Estimates, from a fitted model

Columns: ML-estimated band gap energy [electron-volts]; ML-estimated bulk modulus [GPa]; ML-estimated formation energy [eV/atom]; ML-estimated Debye temperature Θ_D [kelvin]; ML-estimated static permittivity
Rb3PW3O13 = 3.3 62 -2.38 288 15
BaCuOF = 3.1 63 -2.48 250 13
NaK3Sn2ZrS8 = 2.4 24 -1.24 224 12
Sr3Sm2P4S16 = 3.1 38 -1.35 265 11
TbNd2S4I = 2.2 61 -2.23 248 18
S0.2Se0.8 = 2.0 14 0.00 154 10
Ge2Sb2Se5 = 0.9 44 -0.30 212 78
MgCd0.1Be1.9As2 = 1.3 69 -0.44 406 17
BaHf6O13 = 5.2 180 -3.82 427 19
Nd0.8Gd0.2B3O6 = 6.9 140 -3.09 567 9
K0.75Na0.25Ag3S2 = 1.4 42 -0.48 182 13
CdSe0.93S0.07 = 1.7 54 -0.73 184 10
In1.01Cu0.91Se2.09 = 1.0 55 -0.53 223 12
Rb2Au(IO3)5 = 2.6 26 -0.60 196 9
LaBiMo2O9 = 3.0 72 -2.28 297 20
LaAl3P4S16 = 3.3 23 -0.88 255 7.5
BaAg2SiO3S (space group P1) = 2.6 66 -1.91 265 12
NaEu0.06Sr0.94P = 1.5 41 -0.97 308 17
Rb3TbF6 = 8.9 32 -3.51 228 6.5
monoclinic Cs2ReI6 (space group Pc) = 1.4 11 -0.87 94.6 7.3
KICl2O2 = 3.6 14 -1.02 163 8.0
Ba0.33La0.67FeO3 = 2.2 150 -2.71 450 31
Cu1.41Ag1.59PtS4 = 0.8 70 -0.24 220 14
CsMn2F5 = 6.6 53 -2.98 309 7.8